Learned estimates of DFT results for known or invented materials (not simulated directly)

ML-r2SCAN run on tetragonal Ag1 Sb2 Sc1 (space group No. 129) finished: intensity reflection coefficient at 633 nm = 55.1 %
ML-r2SCAN run on hexagonal In1 O10 Sb1 Ti2 W1 (space group No. 186) finished: elastic modulus (E) = 105 GPa
ML-r2SCAN run on monoclinic In6 Ni2 O24 Pt2 W3 (space group No. 4) finished: electron effective mass including polaronic renormalisation = 2.19 m₀
ML-r2SCAN+U run on monoclinic As2 Pb2 S9 V1 (space group No. 14) finished: ΔE to next VB (same spin) = 0.009 eV
ML-r2SCAN run on hexagonal Ag2 La1 Zn3 (space group No. 191) finished: B/G = 2.36
ML-r2SCAN+rVV10 shifted to the HSE06 gap run on monoclinic Ba1 Se3 Ti1 (space group No. 9) finished: threshold energy for direct absorption of 10 per micrometer = 1.34 eV
ML-r2SCAN run on trigonal Ag3 Ba3 Ga3 In4 Sb2 (space group No. 156) finished: solar absorptance at zero transmittance = 41.8 %
ML-r2SCAN run on monoclinic O1 Se2 (space group No. 5) finished: cohesion energy = 2.93 eV/atom